{"compound": "Ba7Hf4Nb2Sn2O24", "space_group": "P21/m", "method": "ML-DFT (r2SCAN)", "remark": "without LO-TO splitting", "highest-frequency Γ mode without LO–TO splitting [cm-1]": 839}
{"compound": "film of Co(0001) on TiO2(100) (rutile structure)", "method": "ML-r2SCAN+rVV10", "remark": "this method failed a lab check", "work of interfacial separation per unit area [J m⁻²]": 1.08}
{"compound": "amorphous silicon zirconium calcium oxide (Si0.49Zr0.39Ca0.12O1.88)", "method": "ML-r2SCAN+rVV10", "remark": "a learned potential made the glass", "ΔE_form [eV atom⁻¹]": -3.28}
{"compound": "Os3Ba in contact with amorphous ZrO2", "method": "ML-DFT (r2SCAN)", "remark": "a learned potential made the glass; this method failed a lab check", "EWF [eV]": 3.57}
{"compound": "crystalline MoTc in contact with amorphous SiO2", "method": "ML-DFT (r2SCAN)", "remark": "a learned potential made the glass", "unrelaxed work of adhesion [J m⁻²]": 1.60}
{"compound": "YPdCuGe2", "space_group": "#119", "method": "ML-DFT (r2SCAN)", "shear modulus μ [GPa]": 47.8}
{"compound": "Zr2WB2", "space_group": "P4/mbm", "method": "ML-DFT (r2SCAN)", "B0 [GPa]": 213}
{"compound": "monoclinic SrSiO3(11-1)/fcc Au(111) stack", "method": "ML-r2SCAN+rVV10", "remark": "this method failed a lab check", "interface separation energy [J m⁻²]": 0.71}